Estimates, from a fitted model

Columns: ML-estimated bulk modulus K [GPa]; ML-estimated indentation hardness [gigapascals]
Bi0.94Sr0.06BaO3: 119 5.8
CeVIn5: 72 2.4
iridium mononitride: 335 17
In3Si6Ag3Te2O22: 90 6.5
LuNi: 92 3.2
H9ReSr (P6_3/mmc): 26.4 1.8
Cs0.7K0.3Rb0.9Cl3: 12.3 0.50
SiMnH16Cl2O18: 21.8 1.1
MoTaV: 232 5.1
KCu3: 39.5 2.1
TaAu2: 194 3.1
TbCoSb: 97 5.2
Ta0.86W0.14: 208 2.8
NbV2: 185 4.5
Sr3Cd8Pt4: 69 2.6
NiBe4Ti: 146 12